Machine-learning estimates, not calculations

When Fm-3m LuS(100) on I4/mcm Co2B(211) is calculated with ML-estimated r2SCAN+rVV10, the work of separation W<sub>sep</sub> is 2.95 J/m2.

When TaP (103) [I4<sub>1</sub>md] deposited on Sr<sub>2</sub>SnS<sub>4</sub> (010) [Ama2] is calculated with ML-estimated r2SCAN+rVV10 (remark: this method failed a lab check: work of separation), the work of separation W<sub>sep</sub> is 0.65 J/m2.

We ran ML-estimated r2SCAN+rVV10 on LaCu<sub>2</sub> (0001) [P6/mmm] deposited on Li<sub>3</sub>As (10-10) [P6<sub>3</sub>/mmc] (remark: this method failed a lab check: work of separation) and found that its work of separation W<sub>sep</sub> is 1.27 J/m2.

When PbI<sub>2</sub> (0001) [P6<sub>3</sub>mc] [4H polytype] deposited on CsAgO (100) [I4/m] is calculated with ML-estimated r2SCAN+rVV10, the work of separation W<sub>sep</sub> is 0.16 J/m2.

We ran ML-estimated r2SCAN+rVV10 on Ca<sub>3</sub>BiN (110) [Pm-3m] deposited on Cu<sub>3</sub>TaTe<sub>4</sub> (110) [P-43m] and found that its work of separation W<sub>sep</sub> is 0.91 J/m2.

When Fm-3m CoSi2(111) on P4/nmm TmOI(001) is calculated with ML-estimated r2SCAN+rVV10 (remark: this method failed a lab check: work of separation), the work of separation W<sub>sep</sub> is 0.25 J/m2.

When Nb (110)/Al-terminated Ti<sub>3</sub>AlC<sub>2</sub> (0001) is calculated with ML-estimated r2SCAN+rVV10 (remark: this method has passed no lab check, and failed one on pairs that react), the work of separation W<sub>sep</sub> is 3.93 J/m2.

When WSi<sub>2</sub> (001) [I4/mmm] deposited on CuAlS<sub>2</sub> (101) [I-42d] is calculated with ML-estimated r2SCAN+rVV10 (remark: this method failed a lab check: work of separation), the work of separation W<sub>sep</sub> is 1.55 J/m2.

When TaN (11-20) [P-62m] deposited on BaMg<sub>2</sub>Bi<sub>2</sub> (10-11) [P-3m1] is calculated with ML-estimated r2SCAN+rVV10 (remark: this method failed a lab check: work of separation), the work of separation W<sub>sep</sub> is 1.12 J/m2.

We ran ML-estimated r2SCAN+rVV10 on Cmcm La3TaO7(100) on Fm-3m LiCl(100) and found that its work of separation W<sub>sep</sub> is 0.4 J/m2.

We ran ML-estimated r2SCAN+rVV10 on P-3m1 TiTe2(0001) on P4/mmm FePt(001) and found that its work of separation W<sub>sep</sub> is 1.48 J/m2.

We ran ML-estimated r2SCAN+rVV10 on I4/mmm BaO2(001) on Imma NiFe2O4(100) [spinel (110)] and found that its work of separation W<sub>sep</sub> is 0.74 J/m2.